Machine-learning estimates, not calculations

We ran ML-r²SCAN+rVV10 on Fm-3m DyH2(111) on Imma BaAg2(121) and found that its work of separation is 1.17 J m⁻².

We ran ML-r²SCAN+rVV10 on P4/mmm TiAl(001) on P-3m1 Sb2Te(0001) and found that its work of separation is 2.67 J m⁻².

When the MgMoO4(110) (C2/m)/MgH2(101) (P4_2/mnm) interface is calculated with ML-r²SCAN+rVV10, the work of separation is 0.64 J m⁻².

We ran ML-r²SCAN+rVV10 on I4/mcm Co2B(101) on P4/mbm Mo3B2(100) and found that its work of separation is 4.56 J m⁻².

We ran ML-r²SCAN+rVV10 on Fddd TiSi2(010) on P42/mnm V8N(100) and found that its work of separation is 4.46 J m⁻².

We ran ML-r²SCAN+rVV10 on the ErSb(100) (Fm-3m)/Cu2O(111) (Pn-3m) interface (remark: this method failed a lab check: work of separation) and found that its work of separation is 1.67 J m⁻².

When the HfW2(100) (Fd-3m)/SrZnF4(001) (I4_1/a) interface is calculated with ML-r²SCAN+rVV10 (remark: this method failed a lab check: work of separation), the work of separation is 1.98 J m⁻².

We ran ML-r²SCAN+rVV10 on the Mo2GaC(10-12) (P6_3/mmc)/HfO2(101) (P4_2/nmc) interface (remark: this method failed a lab check: work of separation) and found that its work of separation is 1.33 J m⁻².

When the Mo3Si(100) (Pm-3n)/Ir(110) (Fm-3m) interface is calculated with ML-r²SCAN+rVV10, the work of separation is 5.89 J m⁻².

We ran ML-r²SCAN+rVV10 on Re-terminated ReB2(0001) with a Pt(111) overlayer (remark: this method has passed no lab check, and failed one on pairs that react) and found that its work of separation is 5.66 J m⁻².

We ran ML-r²SCAN+rVV10 on P63/mmc Ho(0001) on Fd-3m Ti2C(110) and found that its work of separation is 3.63 J m⁻².

When Fm-3m BaF2(110) on C2/m Zn2V2O7(021) is calculated with ML-r²SCAN+rVV10, the work of separation is 0.18 J m⁻².

We ran ML-r²SCAN+rVV10 on the TiB2(10-11) (P6/mmm)/PtSi(101) (Pnma) interface and found that its work of separation is 3.04 J m⁻².

When Pna21 CdP2(100) on P-3m1 Pr2O3(01-11) is calculated with ML-r²SCAN+rVV10, the work of separation is 0.75 J m⁻².

We ran ML-r²SCAN+rVV10 on the YbHg(111) (Pm-3m)/LaP(100) (Fm-3m) interface (remark: this method failed a lab check: work of separation) and found that its work of separation is 1.32 J m⁻².

When R32 Ni3Se2(11-20) on I41/amd Mo2N(001) is calculated with ML-r²SCAN+rVV10, the work of separation is 3.23 J m⁻².

We ran ML-r²SCAN+rVV10 on Im-3m Mo(100) on I4/mmm HfH2(101) and found that its work of separation is 3.58 J m⁻².

We ran ML-r²SCAN+rVV10 on the ScGe(010) (Cmcm)/V8N(110) (P4_2/mnm) interface and found that its work of separation is 2.94 J m⁻².

We ran ML-r²SCAN+rVV10 on the KAuO2(010) (Pmmm)/LiH(100) (Fm-3m) interface and found that its work of separation is 0.16 J m⁻².

We ran ML-r²SCAN+rVV10 on the PtIn2(110) (Fm-3m)/Os(0001) (P6_3/mmc) interface and found that its work of separation is 3.23 J m⁻².

When P-421c Pd4S(100) on P-62m Pt2Ge(10-10) is calculated with ML-r²SCAN+rVV10, the work of separation is 3.28 J m⁻².

We ran ML-r²SCAN+rVV10 on the VB(010) (Cmcm)/CoSn(20-21) (P6/mmm) interface and found that its work of separation is 3.64 J m⁻².

We ran ML-r²SCAN+rVV10 on the MgAl2C2(10-11) (P-3m1)/SbI3(10-11) (R-3) interface and found that its work of separation is 0.63 J m⁻².

When the Cr3C(010) (Pnma)/Ta2Te3(20-1) (C2/m) interface is calculated with ML-r²SCAN+rVV10, the work of separation is 2.05 J m⁻².

When the Nb2C(100) (Pnma)/Ru5Si3(100) (Pbam) interface is calculated with ML-r²SCAN+rVV10, the work of separation is 4.92 J m⁻².

We ran ML-r²SCAN+rVV10 on the Bi(0001) (R-3m)/Ni3N(0001) (P6_322) interface and found that its work of separation is 1.61 J m⁻².

We ran ML-r²SCAN+rVV10 on the NbAu2(11-20) (P6/mmm)/Si3N4(10-10) (P6_3/m) interface (remark: this method failed a lab check: work of separation) and found that its work of separation is 2.77 J m⁻².

When the Ti2InN(0001) (P6_3/mmc)/Zn2V2O7(110) (C2/m) interface is calculated with ML-r²SCAN+rVV10 (remark: this method failed a lab check: work of separation), the work of separation is 4.49 J m⁻².

We ran ML-r²SCAN+rVV10 on the HfH2(101) (I4/mmm)/BaS3(100) (P-42_1m) interface (remark: this method failed a lab check: work of separation) and found that its work of separation is 1.99 J m⁻².

When the FeSn(20-21) (P6/mmm)/PdCoO2(01-12) (R-3m) interface is calculated with ML-r²SCAN+rVV10, the work of separation is 1.93 J m⁻².

When the LaNi2(110) (Fd-3m)/Sc2Te3(001) (Fddd) interface is calculated with ML-r²SCAN+rVV10 (remark: this method failed a lab check: work of separation), the work of separation is 1.7 J m⁻².

We ran ML-r²SCAN+rVV10 on Pm-3m Na3OCl(110) on R-3m RbDyO2(10-14) and found that its work of separation is 0.71 J m⁻².